In place of calculations or measurements, all entries below give a machine-learned model's estimate of what the named method would yield. Some random noise has been added.

For an interface holding B at 0.46 monolayer coverage between Ni(111) and Ta-ended TaN(0001) (tungsten carbide structure) (remark: this method has passed no lab check, and failed one on pairs that react), we find the ML-predicted r2SCAN+rVV10 relaxed work of separation (cost per unit area of detaching the film, with the impurity on the more favourable face) to be 5.0 J/m².
Applied to a film of NiAl(110) on N-ended TaN(10-12) (tungsten carbide structure) with 8.0 atoms of O per square nanometre at the interface (remark: not checked against measurements), ML-predicted r2SCAN gives the work of adhesion (energy per area to part the interface into relaxed surfaces, leaving the impurity where the energy is lower) as 1.3 J/m².
ML-predicted r2SCAN+rVV10 puts the impurity-modified work of separation for the NiAl(110)/fluorite-type ThO2(111) stack with S at 12.7 atoms per nm² between the layers (remark: this method failed a lab check: a work of adhesion's change between two substrates) at about 0.46 J/m2.
The work of separation after relaxation obtained with ML-predicted r2SCAN+rVV10 for Mo-ended Mo3Si(001) (A15 structure) coated with Au(111), with a sheet density of 5.6e14 N atoms per cm² at the boundary (remark: this method has passed no lab check, and failed one on pairs that react) is 1.5 J/m2.
In the ML-predicted r2SCAN description of Pt(111) deposited over a sheet density of 8.3e14 O atoms per cm² on O-ended delafossite-type PtCoO2(0001) (remark: not checked against measurements), the work of separation is about 0.1 J/m2.
Within the ML-predicted r2SCAN+rVV10 approximation, the separation energy per unit area (after relaxation, impurity kept on the side that minimizes the energy) for the Mo(110)/Pd-ended delafossite-type PdCoO2(0001) stack with Mg impurities at 7.3e14 cm⁻² between the layers (remark: this method has passed no lab check, and failed one on pairs that react) takes the value 2.6 J/m².
ML-predicted r2SCAN | a layer of Pd(111) on a substrate of ζ-Fe2N-type Mo2C(101) with F at an areal density of 2.4 nm^-2 sandwiched between them (remark: not checked against measurements) | relaxed work of separation (impurity left on the energetically preferred surface) | about 2.15 J/m²
For Al3Sc(111) bonded to Ti-ended aluminium diboride-type TiB2(0001) with N at a dose of 9.7e14 cm^-2 in between (remark: this method has passed no lab check, and failed one on pairs that react), the relaxed film-substrate work of separation at the ML-predicted r2SCAN+rVV10 level of theory is 3.5 J/m².
For NiAl(110) on TaN(11-20) (ε-TaN structure) with N at 0.17 monolayer coverage where the two meet (remark: not checked against measurements), ML-predicted r2SCAN gives the relaxed separation energy per unit area as about 1.44 J/m2.
The predicted work of separation for the RuAl(110)-on-ReB2(10-10) (rhenium diboride structure) interface carrying 4.6e14 Si atoms per square centimetre (remark: this method has passed no lab check, and failed one on pairs that react), using ML-predicted r2SCAN+rVV10, is 3.30 J/m².
This section concerns In(101) in contact with tetragonal zirconia-type HfO2(001) across an interface containing H impurities at 1.4e15 cm⁻² (remark: this method failed a lab check: a work of adhesion's change between two substrates), whose impurity-modified work of separation in ML-predicted r2SCAN+rVV10 is 0.27 J/m2.
The ML-predicted r2SCAN data give the film-substrate work of separation (including relaxation, with the impurity remaining on the surface where it is more stable) for the interface between Ag(111) and MoB(112) (α-MoB structure) containing C at 3/4 monolayer coverage (remark: not checked against measurements) as 1.0 J/m2.
Note that the ML-predicted r2SCAN+rVV10 separation energy per unit area (after relaxation, impurity kept on the side that minimizes the energy) for the Cu(111)/MoO3(100) (molybdite structure) boundary decorated with 5.8 atoms/nm² of H (remark: this method failed a lab check: a work of adhesion's change between two substrates) is 0.8 J/m².
For the relaxed separation energy per unit area for a layer of Rh(111) on a substrate of delafossite-type PtCoO2(11-20) with 10.4 atoms of Mg per square nanometre sandwiched between them (remark: not checked against measurements), the ML-predicted r2SCAN value is 2.75 J/m².
Our ML-predicted r2SCAN estimate of the separation energy per unit area (after relaxation, impurity kept on the side that minimizes the energy) for the Ca(001)/ReB2(11-20) (rhenium diboride structure) interface after the addition of 9.8 atoms of S per square nanometre (remark: not checked against measurements) is 0.2 J/m2.
In ML-predicted r2SCAN, the relaxed separation energy per unit area associated with Ni(111) deposited over an amount of Cl equivalent to 0.36 ML on Ti-ended Ti3AlC2(0001) (312 MAX structure) (remark: not checked against measurements) is about 0.86 J/m2.
With exchange and correlation described by ML-predicted r2SCAN, the work of separation (relaxed separated slabs minus the joined interface, per unit area, with the impurity on its preferred side) for the Ga(010)/FeB-type TiSi(001) junction incorporating a sheet density of 1.1e15 C atoms per cm² (remark: not checked against measurements) is 1.4 J/m².
Our ML-predicted r2SCAN+rVV10 estimate of the work of separation (relaxed, with the impurity staying on whichever surface gives the lower energy) for an overlayer of V(110) on rhombohedral oxyfluoride-type YOF(0001) with 14.1 atoms of S per square nanometre at the buried interface (remark: this method failed a lab check: a work of adhesion's change between two substrates) is 0.28 J/m².
